Surrogate-model predictions

monoclinic HfO2 (space group P21/c), Ca_Hf-Ca_Hf pair / surrogate HSE06 / energy released by the reaction Ca_Hf(0) + Ca_Hf(0) → Ca_Hf–Ca_Hf(0): 0.58 eV
4H-SiC, complex of As substituting for C and a Ni atom at an interstitial site / ML-estimated HSE06 / neutral-state association energy: 0.83 eV
c-Si, Cl interstitial beside a Ge_Si substitution / estimated HSE06 / charge-conserving binding energy for Ge_Si(0) + Cl_i(+1) → Ge_Si–Cl_i(+1): -0.05 eV
Hf0.5Zr0.5O2 in hafnia's polar orthorhombic form, with Hf and Zr in alternate (001) planes, interstitial Na atom immediately neighbouring the O_i defect / ML-HSE06 / energy gain upon Na_i(+1) + O_i(0) → Na_i–O_i(+1): 0.18 eV
wurtzite AlN, As substituting for N next to Mo substituting for Al / surrogate HSE06 / binding energy of the pair in charge state +3: 0.65 eV
monoclinic ZrO2, nearest-neighbour pair of one C atom in place of a host O atom and a single S atom replacing O / ML-HSE06 / binding energy, neutral complex from neutral partners: 1.53 eV
crystalline InGaZnO4, with Ga and Zn ordered in rows, complex of phosphorus replacing a zinc atom and a phosphorus atom occupying a zinc site / ML-predicted HSE06 / binding energy (positive if they attract) (between neutral defects): 0.34 eV
α-Al2O3 (space group R-3c), P on O's site next to interstitial H / surrogate HSE06 / fixed-charge binding energy for P_O(+1) + H_i(+1) → P_O–H_i(+2): 0.36 eV
wurtzite ZnO, single Ca atom replacing Zn paired with the N-on-O substitution at nearest-neighbour distance / surrogate HSE06 / binding energy when E_F lies at mid-gap: 0.08 eV
quartz (SiO2) (space group P3221), complex of Ga substituting for Si and a N_i interstitial / estimated HSE06 / fixed-charge binding energy for Ga_Si(-1) + N_i(-1) → Ga_Si–N_i(-2): -1.19 eV